Estimated by a model fitted to DFT

| crystal | functional | remark | interfacial work of separation [J/m²] |
|---|---|---|---|
| P6/mmm LaZn5(10-10) on I4/mcm CoSn2(100) | surrogate r2SCAN+rVV10 | - | 2.23 |
| rhombohedral Ba3V2O8(01-12)/orthorhombic CaSnO3(100) | surrogate r2SCAN+rVV10 | - | 1.19 |
| Pnma Cr3C2(100) on I-4 ZnGa2Se4(100) | surrogate r2SCAN+rVV10 | this method failed a lab check: work of separation | 1.93 |
| film of CuZn(110) on SiC(110) (zinc blende structure) | surrogate r2SCAN+rVV10 | this method failed its lab check | 2.49 |
| hexagonal V2GaC(10-10)/cubic Ag(110) | surrogate r2SCAN+rVV10 | - | 1.73 |
| orthorhombic YSi(010)/orthorhombic TlAgTe(001) | surrogate r2SCAN+rVV10 | this method failed a lab check: work of separation | 1.42 |
| cubic PtAl(100)/tetragonal Ta4N5(001) | surrogate r2SCAN+rVV10 | - | 2.13 |
| trigonal TiS2(0001)/tetragonal ZrSiO4(110) | surrogate r2SCAN+rVV10 | - | 0.19 |
| Pm-3m YAg(110) on I-43d Sc4C3(110) | surrogate r2SCAN+rVV10 | this method failed a lab check: work of separation | 2.63 |
| cubic YSe(100)/cubic GaAs(100) | surrogate r2SCAN+rVV10 | this method failed a lab check: work of separation | 1.12 |
| cubic TbMg(110)/rhombohedral Ge4As2Te7(0001) | surrogate r2SCAN+rVV10 | this method failed a lab check: work of separation | 1.73 |
| tetragonal NbGa3(001)/hexagonal Sr3GaN3(0001) | surrogate r2SCAN+rVV10 | this method failed a lab check: work of separation | 1.51 |
| orthorhombic NiB(111)/orthorhombic LiC(101) | surrogate r2SCAN+rVV10 | this method failed a lab check: work of separation | 0.76 |
| hexagonal MoC(10-10)/cubic Si(100) | surrogate r2SCAN+rVV10 | this method failed a lab check: work of separation | 3.13 |
| film of CuZn(110) on NiSi(111) (MnP structure) | surrogate r2SCAN+rVV10 | this method has passed no lab check, and failed one on pairs that react | 2.94 |
| P63/mmc Be(0001) on P-3m1 SiTe2(10-10) | surrogate r2SCAN+rVV10 | - | 0.75 |
| cubic ScPt3(100)/monoclinic TaON(111) | surrogate r2SCAN+rVV10 | this method failed a lab check: work of separation | 2.24 |
| cubic GeTe(100)/cubic CuI(100) | surrogate r2SCAN+rVV10 | - | 0.49 |
| Fm-3m NiSi2(111) on Pmmn Cu3Al(001) | surrogate r2SCAN+rVV10 | - | 2.49 |
| orthorhombic Sc2Se3(001)/monoclinic Lu2WO6(001) | surrogate r2SCAN+rVV10 | - | 1.48 |
| tetragonal IrO2(110)/monoclinic MoO2(010) | surrogate r2SCAN+rVV10 | - | 2.1 |
| TaN(10-10) [P-6m2]/orthorhombic GeSe(100) | surrogate r2SCAN+rVV10 | this method failed a lab check: work of separation | 0.62 |
| I4/mcm Zr2Ni(101) on P4/mmm CuAu(101) | surrogate r2SCAN+rVV10 | - | 3.51 |
| film of Ca(001) on NbN(110) (rock salt structure) | surrogate r2SCAN+rVV10 | this method has passed no lab check, and failed one on pairs that react | 2.77 |
| cubic HoMg(110)/W(100) [Im-3m] | surrogate r2SCAN+rVV10 | - | 3.68 |
| cubic ScSb(100)/cubic Fe(100) | surrogate r2SCAN+rVV10 | - | 3.26 |
| C2/m ZnV2O6(001) on Fm-3m ZrO2(111) | surrogate r2SCAN+rVV10 | - | 1.22 |
| Pt(001) on B-ended ScB2(0001) (aluminium diboride structure) | surrogate r2SCAN+rVV10 | this method has passed no lab check, and failed one on pairs that react | 5.12 |
| film of Tl(0001) on Re-ended ReB2(0001) (rhenium diboride structure) | surrogate r2SCAN+rVV10 | this method has passed no lab check, and failed one on pairs that react | 2.12 |
| P6/mmm VB2(10-12) on Fdd2 Ba3P4(010) | surrogate r2SCAN+rVV10 | this method failed a lab check: work of separation | 2.05 |
| orthorhombic LaRh(010)/cubic NbRh3(111) | surrogate r2SCAN+rVV10 | - | 2.91 |
| cubic Co2FeAl(110)/cubic Pt(111) | surrogate r2SCAN+rVV10 | - | 4.74 |